Surrogate-model predictions

{"formula": "I4/mmm Pt2Si(112) on Pm-3m ZrRu(111)", "xc": "ML-estimated r²SCAN+rVV10", "ideal work of separation (W_sep) [J/m^2]": 4}
{"formula": "Fd-3m LaMg2(100) on Fd-3m TiW(100) [bcc (100)]", "xc": "ML-estimated r²SCAN+rVV10", "ideal work of separation (W_sep) [J/m^2]": 2.5}
{"formula": "scandium diboride (112̄0) [P6/mmm] grown on gallium phosphide (100) [F4̄3m]", "xc": "ML-estimated r²SCAN+rVV10", "remark": "this method failed a lab check: work of separation", "ideal work of separation (W_sep) [J/m^2]": 2.6}
{"formula": "Ni(111) on MgCO3(10−14) (calcite structure)", "xc": "ML-estimated r²SCAN+rVV10", "remark": "this method failed a lab check: a work of adhesion's change between two substrates", "separation work [J/m^2]": 0.7}